Estimates, from a fitted model

For each compound: ML-estimated volume per atom [Å³]; ML-estimated Debye temperature [K]; ML-estimated thermal conductivity [W/(m K)]; ML-estimated linear thermal expansivity [10⁻⁶/K]; ML-estimated formation enthalpy [eV/atom]
RbTbTe2: 37 176 1.52 17.9 -1.6
Rb2Ca5Sn3As8: 28 228 0.99 17.5 -0.8
PbLa7Co8O24: 11.4 403 3.45 10.6 -2.4
Cs2Mo4O13Rb2Sr3: 15.7 351 2.05 15.4 -2.4
LaV9NiH10O2F: 9.1 514 9.7 13.7 -0.75
Pr2W: 27 162 5.7 9.8 0.13
SrAl2Ga2: 21 317 28.3 18.0 -0.40
LiAlH8N2F6: 7.8 497 2.28 26.4 -1.8
gadolinium ditelluride (GdTe2): 29 203 15.2 14.8 -1.3
Au2GaP: 18.2 176 21.1 13.5 -0.20
Li2MnFeC6N6O2: 15.6 345 3.64 11.2 -0.39
Zr2As2O: 19.0 297 3.77 9.2 -1.8
TlSb5: 31 152 9.1 15.5 0.01
Ni0.9Co0.1Te2PbO7: 13.0 336 2.01 10.8 -1.2
Cu2AsBrO4: 14.7 295 3.21 12.7 -1.0
Li2RhO [F-43m]: 10.2 459 49.1 17.2 -1.3